Estimates, from a fitted model

For each compound: ML-estimated band gap [eV]; ML-estimated highest Raman-active frequency [cm⁻¹]
Li₀.₅K₁.₅TeS₃ 2.17 410
Ag2Mg2W3O12 3.25 920
Co₀.₉Al₂.₁O₄ (space group Fd-3m, No. 227) 3.90 770
K₂Zn₃Hg₆Se₄Br₁₂ 2.67 280
Ba₃Na₇In₅Ge₃S₂₀ 3.08 420
Eu5Si2As6 0.83 360
EuZnS₂ 2.23 290
HgZnS₀.₀₁Te₁.₉₉ 0.66 210
Sr₂Zn₀.₂Cd₀.₈AsSb 0.92 200
Cs₂Se (space group Fm-3m, No. 225) 3.14 95
CO6NSnI3 2.57 1900
HLaTiO4 (space group P4/nmm) 3.87 1900
In₀.₅₂Ge₀.₄₈Te 0.55 170
RbNa₇Si₂O₈ 5.15 950
Sb₃Pb₄S₈Br 1.48 310
MnN₁.₉₂As₀.₀₈O₆ 3.87 1600
NaCu₀.₀₉Sn₁.₉₁O₄ 3.02 760
NaBr₀.₆Cl₀.₄ 7.18 180
K₂AuSi₀.₀₈Sb₀.₉₂ 1.21 250
NaSmSiS₄ 3.39 530
ScH₃ 2.38 1600
Na₆Hg₀.₇Pt₀.₃S₄ 2.06 310
Al0.23Ga0.77AgO2 2.58 710
Cs2WO1.56Cl4.44 (space group Fm-3m) 2.15 830
SiS0.2Se1.8 2.04 540
H₂Ir₀.₀₈Ti₀.₉₂SiO₅ 3.16 2600
CaTl₃Cl₅ 3.87 210
V₀.₁₉Ga₀.₈₁I₂ 2.39 280
CaMnSe₂O₆ 4.12 830
ZnGe₀.₂Sn₀.₈Sb₂ 0.33 220
Na₄Si₅Bi₈Se₂₄ 1.15 410
Ce0.88Pr0.12O1.9 3.16 530